Estimated by a model fitted to DFT

| Formula | Functional | Remark | Result |
|---|---|---|---|
| P63/mmc Re (10-10) on a Pnma TcP3 (100) substrate | ML-estimated r²SCAN+rVV10 | this method failed a lab check: work of separation | separation work 3.85 J m⁻² |
| P4/mmm FePt (100) on a Fm-3m Cu (100) substrate | ML-estimated r²SCAN+rVV10 | - | separation work 3.34 J m⁻² |
| R-3m YOF (0001) on a P-3m1 SnSe2 (0001) substrate | ML-estimated r²SCAN+rVV10 | - | separation work 0.38 J m⁻² |
| wurtzite-structured AlN (10−10)–Rh (111) interface | ML-estimated r²SCAN+rVV10 | this method failed its lab check | ideal work of separation (W_sep) 2.85 J m⁻² |